Approximate values from a learned model for materials that may not exist.

[ML-r²SCAN+rVV10] amorphous In0.58Bi0.31Sn0.11O1.555 (remark: a learned potential made the glass): Young's modulus E = 79 GPa
[ML-r²SCAN] Ca2Cu4TeAs3 (P21/c): ΔHf = -0.62 eV atom⁻¹
[an ML model of the study of a defect (r²SCAN+rVV10, against HSE06's band edges)] boron nitride (R3m), interstitial C (C_i) (remark: further charges may be stable): defect formation enthalpy at mid-gap EF under the growth conditions most favourable to the defect = 6.84 eV
[ML-r²SCAN] Ta3Co4Zn (P4/mmm): Drude plasma energy ħΩ_p = 3.24 eV
[ML-r²SCAN] Ca2Ti2O5Br2(114) surface (I4/mmm): VBM depth below vacuum = 6.60 eV
[ML-r²SCAN+rVV10] rhombohedral KSmS2(10-14) on cubic CdS(110) (remark: this method failed a lab check): work per unit area to separate the interface into two free surfaces = 0.68 J/m2
[ML-r²SCAN] CeLa3Se6(30-1) surface (P21/m), from the bulk band edges: VBM depth below vacuum = 5.05 eV
[ML-r²SCAN] RhCuGa2 (Fm-3m): compression modulus = 165 GPa
[ML-r²SCAN+rVV10] ZnTiO3(10−14) covered by Ir(001) (remark: this method failed a lab check): reversible work per unit area to separate the interface into two free surfaces = 1.66 J/m2
[ML-r²SCAN with HSE06's shift] amorphous Bi0.74Y0.15Si0.11O1.555 (remark: a learned potential made the glass; this method failed a lab check): estimated Tauc band gap = 3.27 eV
[ML-r²SCAN] BaMg13 (Fm-3c), (110) surface: specific surface energy = 0.77 J/m2
[ML-r²SCAN+rVV10] Ag2In2TeSe3 (C2) (remark: without LO-TO splitting): ω_max(Γ) = 206 1/cm
[ML-PBEsol+U] Ho2Sn2O7 (Fd-3m): high-frequency dielectric constant ε∞ = 4.29
[ML-r²SCAN] RaMg2As2 (I4/mmm): hole mass = 0.57 m_e
[ML-r²SCAN] Fr2S2O6(11-20) surface (P63mc), from the bulk band edges: VBM depth below vacuum = 6.81 eV
[ML-r²SCAN] ThOs2P2(104) surface (P4/nmm): r2SCAN-calculated adsorption energy E_ads for OH = -1.56 eV